# Approximate values from a learned model for possibly hypothetical materials (not calculations)

Y3CoNiAs (yttrium cobalt nickel arsenide) (P-1, triclinic) / ML-r²SCAN / lowest bulk plasmon energy: 14.1 eV
Rb3Ce2AcS6 (rubidium cerium actinium sulfide) (P1, triclinic) / ML-r²SCAN+rVV10 / energy of the next same-spin conduction band above the lowest conduction band: 0.02 eV
intermetallic MgCu5Al2 (Fmm2, orthorhombic) / ML-r²SCAN / inverse volume compressibility: 122 GPa
Cu6As4S9 (P21), As on Cu's site, in the growth that favours it most / ML-r²SCAN with HSE06 band edges (remark: further charges may be stable) / formation energy E_f of the defect with charge 0 for a Fermi level at the top of the valence band: 1.76 eV
CaAg2P2 (calcium silver phosphide) (I4/mmm, tetragonal) / ML-r²SCAN / minimum unscreened plasma energy over polarizations: 2.92 eV
Li2S(111)/SrO(100) stack, fit 2 / ML-r²SCAN+rVV10 / interface dipole: 0.55 eV
WP2O7 (P21/c), neutral O vacancy / ML-r²SCAN / M_tot(with vacancy) − M_tot(pristine): -0.001 μB
MnF4 (manganese fluoride) (I4_1/a, tetragonal) / ML-r²SCAN shifted to the HSE06 gap / birefringence value (Δn) at λ = 589 nm: 0.067
Rb5ReO6 (rubidium rhenium oxide) (C2/m, monoclinic) / ML-HSE06 / sub-bandgap reflectance: 0.080
BaK2O12P4 (I-4, tetragonal) / ML-HSE06 / estimated direct band gap: 7.65 eV
Pd3Sn(111)/AlB2(10-12) stack / ML-r²SCAN+rVV10 / contact potential: 0.20 eV
SSe3SnTi (Pba2, orthorhombic) / ML-r²SCAN / cv at 298 K: 0.326 J/(g K)